Estimates, from a fitted model

Columns: ML-estimated bulk modulus B [GPa]; ML-estimated volume per atom [Å³]; ML-estimated thermal conductivity λ [W/(m K)]; ML-estimated melting point [K]; ML-estimated highest optical phonon frequency [cm⁻¹]
Dy2BaAl2O7 (space group I4/mmm) | 167, 11.89, 3.40, 2065, 740
PtN$_3$ | 80, 11.94, 37.6, 848, 1700
LaFePO0.48F0.52 | 94, 17.04, 3.25, 1714, 500
Mg$_{2.99}$Y$_{0.01}$Sb$_{1.46}$Bi$_{0.54}$ (space group P$\bar{3}$m1) | 40.9, 26.6, 1.25, 1211, 250
Li$_2$MgC$_2$O$_6$ | 70, 9.30, 3.70, 1031, 1500
K$_{0.11}$Zn$_{0.89}$O | 119, 12.73, 8.6, 1828, 600
F$_2$ | 4.01, 15.15, 2.33, 78.0, 1100
CsRbPrF₅ (cesium rubidium praseodymium fluoride) | 28.9, 20.9, 0.81, 1105, 430
Mg$_2$CoBi$_2$ | 52, 23.1, 6.0, 867, 270
Hf2BN | 243, 12.41, 36.9, 3042, 700
Y$_2$RhZn$_8$ | 88, 17.36, 25.3, 1259, 240
NdPSe4 | 35.4, 27.1, 1.30, 1188, 450
TbTe$_4$ | 40.0, 31.2, 17.1, 1257, 170
Fe$_{0.9588}$Al$_{0.0612}$Nb$_{0.87}$Ni$_{0.11}$I | 45.7, 21.7, 1.94, 1280, 360
CsHfSN | 56, 23.5, 2.11, 1611, 700
LaY$_3$S$_6$ (space group P2$_1$/m) | 73, 23.7, 1.70, 1881, 350
CsAl2F7 | 44.5, 14.05, 2.55, 935, 720
Eu$_2$Pt$_2$O$_7$ | 197, 12.34, 6.7, 1852, 640
Ti0.98Sn0.02BrO | 32.1, 19.13, 3.36, 1419, 610
Sr10P6O25 | 91, 12.93, 2.45, 1930, 1100
Cs$_2$BeTe$_2$ | 15.8, 39.7, 0.82, 1041, 500
ordered Sn$_{0.5}$Ge$_{0.5}$O$_2$ | 223, 10.64, 36.9, 1726, 850
CeIn5Pd (space group P4/mmm) | 73, 23.8, 31.8, 1231, 180
LaCrP$_3$ | 105, 18.23, 3.54, 1580, 430
Ta2O3 | 181, 12.56, 7.1, 2340, 720
SbIr$_3$ | 244, 15.56, 15.8, 1953, 210
Fe$_{0.26}$Cr$_{1.74}$O$_3$ | 219, 9.75, 9.3, 2097, 700
CaAsO$_3$ | 67, 14.22, 2.47, 1332, 850
HfLu | 70, 25.6, 20.6, 2011, 110
C$_{10}$Na | 103, 10.07, 88, 1870, 1600
TiH$_6$ | 30.4, 7.27, 6.2, 415, 2300
CdTe$_6$Cl$_3$ | 23.7, 30.4, 0.72, 668, 220